# Output of a DFT surrogate (not calculations)

When Pb<sub>2</sub>TiO<sub>4</sub> in Pnma is calculated with ML-r2SCAN+rVV10, the shear modulus is 17.8 GPa. We ran ML-r2SCAN+rVV10 on Pb<sub>3</sub>SnO<sub>5</sub> in P2<sub>1</sub> and found that its shear modulus is 22.7 GPa. When MgIrF<sub>6</sub> in P312 is calculated with ML-r²SCAN, the shear modulus is 33.3 GPa. When Tb<sub>3</sub>Dy<sub>21</sub>TmIn<sub>7</sub>C<sub>4</sub> in Fm-3m is calculated with ML-r²SCAN, the shear modulus is 45.6 GPa.